Estimates for ideal, clean interfaces

We ran estimated r2SCAN+rVV10 on hexagonal YB2 (11-20)/cubic HoTe (100) and found that its work per unit area to separate the interface into two free surfaces is 1.56 J m⁻².
When hexagonal NbN (10-10)/cubic CsH (100) is calculated with estimated r2SCAN+rVV10 (remark: this method failed a lab check: work of separation), the work per unit area to separate the interface into two free surfaces is 0.5 J m⁻².
We ran estimated r2SCAN+rVV10 on tetragonal Ni3P (100)/rock-salt LiI (100) (remark: this method failed a lab check: work of separation) and found that its work per unit area to separate the interface into two free surfaces is 0.99 J m⁻².
When P63/mmc Cr2AlC(0001) on Fd-3m Mg2GeO4(111) is calculated with estimated r2SCAN+rVV10 (remark: this method failed a lab check: work of separation), the work per unit area to separate the interface into two free surfaces is 3.38 J m⁻².
When fcc Pt (100)/fcc Ag (110) is calculated with estimated r2SCAN+rVV10, the work per unit area to separate the interface into two free surfaces is 3.29 J m⁻².
When Fddd SrN6(001) on R-3m Cs2O(0001) is calculated with estimated r2SCAN+rVV10, the work per unit area to separate the interface into two free surfaces is 0.31 J m⁻².
We ran estimated r2SCAN+rVV10 on orthorhombic Cu2SnTe3 (010)/ZrSi2-type HfGe2 (021) and found that its work per unit area to separate the interface into two free surfaces is 0.83 J m⁻².
When orthorhombic CaBr2 (010)/cubic RbI (110) is calculated with estimated r2SCAN+rVV10, the work per unit area to separate the interface into two free surfaces is 0.22 J m⁻².
When hexagonal Mg (10-10)/β-Ta2N (0001) is calculated with estimated r2SCAN+rVV10, the work per unit area to separate the interface into two free surfaces is 3.16 J m⁻².
We ran estimated r2SCAN+rVV10 on Cmce Ga(111) on P21/c As2Se3(010) (remark: this method failed a lab check: work of separation) and found that its work per unit area to separate the interface into two free surfaces is 0.67 J m⁻².
We ran estimated r2SCAN+rVV10 on monoclinic ZrTe3 (001)/orthorhombic FeAl3Si2 (001) and found that its work per unit area to separate the interface into two free surfaces is 1 J m⁻².
When rhombohedral RbDyS2 (10-11)/trigonal SrMg2N2 (0001) is calculated with estimated r2SCAN+rVV10, the work per unit area to separate the interface into two free surfaces is 0.55 J m⁻².
When Ba (110) on a Pd-terminated delafossite-structured PdCoO2 (0001) substrate is calculated with estimated r2SCAN+rVV10 (remark: this method has passed no lab check, and failed one on pairs that react), the reversible work per unit area to separate the interface into two free surfaces is 2.94 J m⁻².
We ran estimated r2SCAN+rVV10 on Pnma Nb2C(100) on Pm-3n Cr3Si(100) and found that its work per unit area to separate the interface into two free surfaces is 4.9 J m⁻².
When cubic TaIr3 (100)/C15 ScNi2 (100) is calculated with estimated r2SCAN+rVV10, the work per unit area to separate the interface into two free surfaces is 4.59 J m⁻².
We ran estimated r2SCAN+rVV10 on cubic RuAl (110)/fcc Pt (111) and found that its work per unit area to separate the interface into two free surfaces is 4.83 J m⁻².